Learned estimates of DFT results for real and hypothetical materials:

[ML-r2SCAN meta-GGA] a-HfSiO₄ with a largely disordered CaRh overlayer, interfacial oxygen 2 nm⁻² (remark: a learned potential made the glass; this method failed a lab check): effective work function = 3.80 eV